However they are worded, all statements below give machine-learned estimates of the named method's results, not calculations or measurements. Some random noise has been added.

What does estimated hybrid DFT (HSE06) give for the binding energy (neutral pair from neutral constituents, positive means attraction) of H on O's site next to W on Ti's site in rutile TiO2 (P42/mnm)? -0.5 eV.
The short answer is that the estimated hybrid DFT (HSE06) total association energy (energy released when the vacancy and all dopants come together, all species neutral) for the dopant-decorated vacancy SbBe3V in silicon-I is 6.4 eV.
The entry for the complex formed by substitutional lanthanum and substitutional sulfur in C (Fd-3m) records the estimated hybrid DFT (HSE06) binding energy (positive means attraction) for neutral pair from neutral constituents as 3.4 eV.
The entry for a P–Na defect pair (P_Si–Na_i) in Si (silicon) records the estimated hybrid DFT (HSE06) pair binding energy (isolated defects minus complex) for neutral pair from neutral constituents as 0.58 eV.
Estimated hybrid DFT (HSE06) predicts the binding energy (positive if they attract) (between neutral defects) for an Ag-for-Ge substitution neighboring a F-for-Ge substitution in zinc-blende SiGe (F-43m, ordered alloy) to be 1.5 eV.
